Machine-learning estimates for known or invented materials (not simulated directly):

At the ML-DFT (r2SCAN) level, Li8SnO6 [R-3] shows an ω$_{LO}$,max of 759 cm^-1.
According to ML-r2SCAN+rVV10 and r2SCAN, Na$_3$ScPu$_2$Se$_6$ [#12] has an ω$_{LO}$,max of 252 cm^-1.